| formula | method | remark | unrelaxed Wad [J/m2] |
|---|---|---|---|
| Ru3Y on top of ZrO2 | ML-DFT-r2SCAN | a learned potential made the glass | 3.35 |
| CuW on top of ZrO2 | ML-DFT-r2SCAN | a learned potential made the glass | 1.77 |
| Cr3Pt on amorphous SiO2 | ML-DFT-r2SCAN | a learned potential made the glass | 1.09 |
| Zr3Nb on top of HfSiO4, interfacial oxygen 2 nm⁻² | ML-DFT-r2SCAN | a learned potential made the glass | 2.58 |